Surrogate-model predictions

The Re_Hf substitutional defect next to Se occupying one O site in monoclinic HfO2 was studied in ML-estimated HSE06 (remark: shallow levels aren't counted), where its -2/-3 ionization level above the VBM equals 5.56 eV.